FeZr(VO$_{4}$)$_{2}$ in I$\bar{4}$m2, tetragonal was studied in ML-HSE06 hybrid DFT, where its estimated band gap equals 1.87 eV. Within ML-HSE06 hybrid DFT, ScGaO$_{3}$ in P2$_{1}$/m, monoclinic is found to have an estimated band gap of 5.37 eV. Within ML-HSE06 hybrid DFT, BaZnCl$_{4}$ in I4$_{1}$/a, tetragonal is found to have an estimated band gap of 6.17 eV. Within ML-HSE06 hybrid DFT, Na$_{3}$YI$_{6}$ in P2$_{1}$/c, monoclinic is found to have an estimated band gap of 4.22 eV.